Machine-learning estimates, not calculations

## α-Al2O3, complex of a Mo atom occupying an Al site and W substituting for Al
ML-estimated HSE06 results
remark: shallow levels aren't counted
(-3/-4) level measured from the valence band maximum: 7.95 eV

## hexagonal BN, Ag on B's site next to Ga on N's site
ML-HSE06 results
remark: shallow levels aren't counted
E(+3/+2) − E_VBM: 0.39 eV

## diamond, Al on C's site next to interstitial Ni
ML-estimated HSE06 results
binding energy (positive if they attract) (Al_C(-1) + Ni_i(0) → Al_C–Ni_i(-1)): 0.63 eV

## bixbyite In2O3, complex of one Li atom in place of a host In atom and a single Ge atom replacing In at nearest-neighbour separation
estimated HSE06 results
remark: shallow levels aren't counted
transition level above valence band (+1/0): 0.79 eV

## rutile (TiO2), first-neighbour pair formed by the Fe_i defect and the Zn_Ti substitutional defect
ML-estimated HSE06 results
charge-conserving binding energy for Zn_Ti(-1) + Fe_i(+3) → Zn_Ti–Fe_i(+2): 0.81 eV

## ZB InP, In atom at an interstitial site beside a Sb_In substitution
ML-estimated HSE06 results
fixed-charge binding energy for Sb_In(+2) + In_i(+1) → Sb_In–In_i(+3): -0.51 eV

## zinc-blende GaAs, Ag on the Ga sublattice in the first coordination shell of the Ag-on-Ga substitution
ML-predicted HSE06 results
remark: shallow levels aren't counted
transition level above valence band (0/-1): 0.24 eV

## o-HfO2 (Pca21), Ta on Hf's site next to interstitial C
estimated HSE06 results
charge-neutral pair binding energy: 1.68 eV

## monoclinic ZrO2, In substituting for Zr paired with Mg on the Zr site
ML-predicted HSE06 results
remark: shallow levels aren't counted
+1/0 ionization level above the VBM: 0.57 eV

## 2H-WSe2, Si in place of one W atom beside a C_Se substitution
ML-estimated HSE06 results
remark: shallow levels aren't counted
transition level above valence band (-1/-2): 0.85 eV

## 4H-SiC, nearest-neighbor pair of gallium at a carbon site and an arsenic atom occupying a silicon site
ML-HSE06 results
stabilization energy of the pair in As_Si(+1) + Ga_C(-1) → As_Si–Ga_C(0): 1.05 eV

## beta-Ga2O3, Al on Ga's site next to Mo on Ga's site
surrogate HSE06 results
remark: shallow levels aren't counted
+3/+2 level, VBM-referenced: 1.32 eV

## zinc-blende ZnSe, +1 state of Sb(i)
estimated r2SCAN results
migration energy: 0.65 eV

## alpha-SnO (P4/nmm), K_i interstitial beside a Cl atom at an interstitial site
ML-predicted HSE06 results
binding energy (positive if they attract) (Fermi level at the conduction band's bottom): 0.52 eV

## hafnon, HfSiO4, nearest-neighbour configuration of the Al_Hf substitutional defect and one Mg atom in place of a host Si atom
ML-predicted HSE06 results
binding energy of the neutral pair: 1.52 eV

## rutile SnO2, Be_Sn substitutional defect with the Fe_i defect as its nearest neighbour
ML-predicted HSE06 results
binding energy with the Fermi level at the conduction band's bottom: 2.16 eV